Estimated by a model fitted to DFT

compound & symmetry & case & method & result \\
\hline
hafnium oxide (HfO2) & No. 29 & diffusion of Hf-site Fe via Hf vacancies, polar orthorhombic, -3 charge state & estimated DFT (r2SCAN) & migration barrier 2.74 eV \\
4H-silicon carbide & No. 186 & defect pair of an Al-for-C substitution and an O interstitial defect (Al_{C}–O_{i}) & estimated hybrid DFT (HSE06) & complex binding energy for Fermi energy at the valence band edge (positive = bound) 2.04 eV \\